Surrogate-model predictions

Task: estimate the surrogate r2SCAN+rVV10 result for Im-3m Cs(100) on Fm-3m PbS(110) (remark: this method failed a lab check: work of separation).
Answer: work of separation 0.67 J/m²

Q: What does surrogate r2SCAN+rVV10 give for the cubic YIr2(100)/monoclinic ZrTe3(001) interface?
A: The work of separation is 1.81 J/m².

Q: What does surrogate r2SCAN+rVV10 give for the BaWO4(001) (scheelite structure)–Ir(001) interface (remark: this method failed a lab check: a work of adhesion's change between two substrates)?
A: The work of separation is 1.07 J/m².

Task: estimate the surrogate r2SCAN+rVV10 result for the cubic BaTe(100)/α-CdP2(010) interface.
Answer: work of separation 0.59 J/m²

Q: What does surrogate r2SCAN+rVV10 give for the trigonal Co2AlSi2(0001)/fergusonite PrNbO4(22-1) interface (remark: this method failed a lab check: work of separation)?
A: The work of separation is 1.42 J/m².

Task: estimate the surrogate r2SCAN+rVV10 result for the cubic K2PtCl6(100)/P-AuBr(001) interface.
Answer: work of separation 0.14 J/m²

Q: What does surrogate r2SCAN+rVV10 give for the Si-terminated RuSi(111) (caesium chloride structure)–Pt(001) interface (remark: this method has passed no lab check, and failed one on pairs that react)?
A: The work of separation is 4.57 J/m².

Q: What does surrogate r2SCAN+rVV10 give for the tetragonal TaAs(101)/tetragonal Sn(110) interface?
A: The work of separation is 1.89 J/m².

Q: What does surrogate r2SCAN+rVV10 give for P21/m Bi2In4S9(001) on P-4m2 Ga2AsP(112) [zincblende (110)]?
A: The work of separation is 1.01 J/m².

Q: What does surrogate r2SCAN+rVV10 give for P-6m2 WC(10-11) on P63/m PrBr3(10-10) (remark: this method failed a lab check: work of separation)?
A: The work of separation is 0.86 J/m².

Task: estimate the surrogate r2SCAN+rVV10 result for the orthorhombic ScSi(111)/chalcopyrite CaGeN2(110) interface (remark: this method failed a lab check: work of separation).
Answer: work of separation 1.7 J/m²

Task: estimate the surrogate r2SCAN+rVV10 result for the C40 NbGe2(10-10)/cubic YPd3(100) interface.
Answer: work of separation 3.25 J/m²

Task: estimate the surrogate r2SCAN+rVV10 result for the hexagonal Ru2B3(10-10)/D03 LaMg3(110) interface.
Answer: work of separation 3.3 J/m²

Task: estimate the surrogate r2SCAN+rVV10 result for the hexagonal PtSn(10-10)/trigonal ZrTe2(0001) interface.
Answer: work of separation 0.55 J/m²

Q: What does surrogate r2SCAN+rVV10 give for the cubic VN(100)/orthorhombic SrCaSi(001) interface (remark: this method failed a lab check: work of separation)?
A: The work of separation is 1.06 J/m².

Task: estimate the surrogate r2SCAN+rVV10 result for P4/mbm Nb3B2(100) on Fm-3m TbAs(100).
Answer: work of separation 2.38 J/m²